interface of lead titanate with strontium zirconate (substrate: PbSn0.75Ti0.25O3(001)) by an ML model of a dielectric-dependent hybrid+SOC (remark: this method failed a lab check) => valence-band offset (PbTiO3 minus SrZrO3) 1.5 eV
amorphous Ta69Ag17Sc14 oxide by ML-r²SCAN (remark: a learned potential made the glass) => E_form -2.8 eV/atom
Sc3Te4 (I4/mmm) by ML-r²SCAN => rigidity modulus 34 GPa
a-HfSiO4 with a crystalline manganese metal gate, interfacial oxygen 7 nm⁻² by ML-r²SCAN (remark: a learned potential made the glass) => unrelaxed interfacial separation energy per unit area 1.2 J m⁻²
Th4Sn4Te2AuS5 (P-62m) by ML-r2SCAN+rVV10 => B0 70 GPa
beryllium on top of cadmium selenide (10-10) by ML-r²SCAN => areal energy density of the interface 1.4 J m⁻²
amorphous Sb16As6Se46Te32 by ML-r2SCAN+D3 (remark: a learned potential made the glass) => E_form 0.0 eV/atom
nickel monoaluminide (110) on N-terminated Ti3AlN(111) by ML-r2SCAN+rVV10 (remark: this method failed a lab check) => reversible work per unit area to separate the interface into two free surfaces 3.1 J m⁻²
orthorhombic SrGd2O4(001) grown on cubic scandium nitride (100) by ML-r2SCAN+rVV10 (remark: this method failed a lab check) => work per unit area to separate the interface into two free surfaces 1.1 J m⁻²
glassy Ta2O5–Sc2O3–TiO2 (58.4 mol% Ta2O5, 18.6 mol% Sc2O3, 23 mol% TiO2) by ML-r2SCAN+rVV10 (remark: a learned potential made the glass) => density 6.7 g cm⁻³
CrSnBr6 (Imm2) by ML-r2SCAN+U and HSE06 => ε_inf 4.3
C12H12Cl2GaN (P21) by ML-HSE06 => estimated E_gap 4.1 eV
ZnPdF6(10-11) slab (R-3), from the bulk band edges by ML-r²SCAN => ionisation energy 10.0 eV
BaHf14Ni6Bi7As2W7 (R3m) by ML-r²SCAN => plasma energy ħω_p 2.1 eV
beryllium silicon nitride (Pna21), pair of Be_Si and Si_Be antisite defects, charge: 0 by ML-r²SCAN => defect formation energy E_form of a closely spaced antisite pair 1.9 eV
magnesium orthostannate (P42/ncm), Va_Sn[0], Sn-rich regime by ML-r²SCAN => E_f 11.2 eV